Estimates, from a fitted model

Columns: ML-estimated formation energy [eV/atom]; ML-estimated θ_D [K]
Hg2SnS4: -0.36, 170
BeTeS$_{3}$: -0.42, 250
SrCaNi5Ir2: -0.19, 290
BaH$_{2}$I$_{2}$O: -1.57, 150
ErAu4.87Ga7.13: -0.34, 210
rubidium tetrachloropalladate(II): -1.65, 160
Ho2WO6: -3.28, 410
Dy$_{21}$Cs$_{6}$FSe$_{34}$: -2.08, 190